Estimated by a model fitted to DFT

According to estimated r2SCAN+rVV10, a film of Sc(0001) on LiF(001) (remark: this method failed a lab check: a work of adhesion's change between two substrates) has an ideal work of separation of 0.59 J/m^2. According to estimated r2SCAN+rVV10, R-3m RbSmS2(0001) on I4/mmm PbF4(001) has an ideal work of separation of 0.92 J/m^2. According to estimated r2SCAN+rVV10, a film of Fe(110) on Pd2Si(11−21) (remark: this method has passed no lab check, and failed one on pairs that react) has an ideal work of separation of 3.89 J/m^2. At the estimated r2SCAN+rVV10 level, Fm-3m TiN(100) on P4/nmm LaSF(001) (remark: this method failed a lab check: work of separation) shows an ideal work of separation of 0.94 J/m^2. At the estimated r2SCAN+rVV10 level, F-43m GaAs(110) on P63mc CdBr2(0001) [4H polytype] shows an ideal work of separation of 0.16 J/m^2. According to estimated r2SCAN+rVV10, a film of R-3m Pt3Te4(0001) on P4/mmm TiAl(101) has an ideal work of separation of 1.5 J/m^2. According to estimated r2SCAN+rVV10, a film of P6/mmm YCu5(0001) on Im-3m Ra(110) has an ideal work of separation of 1.65 J/m^2. According to estimated r2SCAN+rVV10, a film of P-62m Pd2Si(10-10) on F-43m SiC(111)B (remark: this method failed a lab check: work of separation) has an ideal work of separation of 3.55 J/m^2. At the estimated r2SCAN+rVV10 level, Fddd Sc2S3(001) on R-3m CaCN2(01-12) shows an ideal work of separation of 1.16 J/m^2. At the estimated r2SCAN+rVV10 level, a film of Pm-3m TiRu(100) on Fddd InOF(011) (remark: this method failed a lab check: work of separation) shows an ideal work of separation of 3.64 J/m^2. According to estimated r2SCAN+rVV10, a film of P-6m2 WC(10-11) on Fm-3m Cs2PbCl6(100) (remark: this method failed a lab check: work of separation) has an ideal work of separation of 0.71 J/m^2. According to estimated r2SCAN+rVV10, a film of In(101) on PdCoO2(01−11) (remark: this method has passed no lab check, and failed one on pairs that react) has an ideal work of separation of 2.02 J/m^2. According to estimated r2SCAN+rVV10, I4/m Nb5Se4(100) on Fm-3m ZrC(100) has an ideal work of separation of 0.84 J/m^2. At the estimated r2SCAN+rVV10 level, a film of Fd-3m LaRh2(110) on Fd-3m YIr2(110) shows an ideal work of separation of 4.61 J/m^2. According to estimated r2SCAN+rVV10, Pm-3m FeNi3(100) on P63/mmc InSe(0001) (remark: this method failed a lab check: work of separation) has an ideal work of separation of 1.47 J/m^2. At the estimated r2SCAN+rVV10 level, a film of Ir(001) on LaGaO3(100) (remark: this method failed a lab check: a work of adhesion's change between two substrates) shows an ideal work of separation of 1.99 J/m^2. At the estimated r2SCAN+rVV10 level, a film of Fm-3m Ag(111) on Fm-3m K2S(110) (remark: this method failed a lab check: work of separation) shows an ideal work of separation of 0.6 J/m^2. At the estimated r2SCAN+rVV10 level, a film of P-3m1 Zr5Te6(11-20) on P6_3/mmc PdTe(0001) shows an ideal work of separation of 1.98 J/m^2. According to estimated r2SCAN+rVV10, a film of Pm-3m CsCl(100) on Fm-3m MgO(100) has an ideal work of separation of 0.33 J/m^2. According to estimated r2SCAN+rVV10, a film of Fm-3m TiC(100) on P6_3/mmc MoSe2(0001) (remark: this method failed a lab check: work of separation) has an ideal work of separation of 0.42 J/m^2. At the estimated r2SCAN+rVV10 level, a film of P6_3mc MoN(10-10) on Cmcm YGe3(021) shows an ideal work of separation of 2.5 J/m^2. According to estimated r2SCAN+rVV10, a film of Fd-3m Ge(110) on Cmcm Sr2Ta2O7(010) has an ideal work of separation of 0.65 J/m^2. According to estimated r2SCAN+rVV10, a film of I4/mmm NbPd3(001) on P6/mmm ScB2(11-20) has an ideal work of separation of 4.53 J/m^2. According to estimated r2SCAN+rVV10, a film of I4_1/amd YSi2(001) on F-43m CdS(110) (remark: this method failed a lab check: work of separation) has an ideal work of separation of 0.81 J/m^2. At the estimated r2SCAN+rVV10 level, P63mc ZnS(10-10) on P63/mmc LaSeF(10-12) shows an ideal work of separation of 0.78 J/m^2. According to estimated r2SCAN+rVV10, a film of Sc(0001) on SrSnO3(001) (remark: this method failed a lab check: a work of adhesion's change between two substrates) has an ideal work of separation of 5.17 J/m^2. According to estimated r2SCAN+rVV10, a film of Fm-3m Pt(111) on P6_3/mmc LiO(0001) (remark: this method failed a lab check: work of separation) has an ideal work of separation of 1.16 J/m^2. At the estimated r2SCAN+rVV10 level, a film of Imma NiFe2O4(100) [spinel (110)] on I-42d CdSnP2(110) shows an ideal work of separation of 1.4 J/m^2. According to estimated r2SCAN+rVV10, a film of P4_2/mnm RuO2(110) on Pm-3m MgAu(100) has an ideal work of separation of 3.75 J/m^2. At the estimated r2SCAN+rVV10 level, Cmcm V2B3(010) on Pnnm CaCl2(010) (remark: this method failed a lab check: work of separation) shows an ideal work of separation of 0.86 J/m^2. At the estimated r2SCAN+rVV10 level, Pnma PtGe(101) on Fm-3m Co2FeAl(110) shows an ideal work of separation of 3.24 J/m^2. According to estimated r2SCAN+rVV10, a film of F-43m ScNiSb(110) on Ama2 Sr2SnS4(010) has an ideal work of separation of 1.16 J/m^2.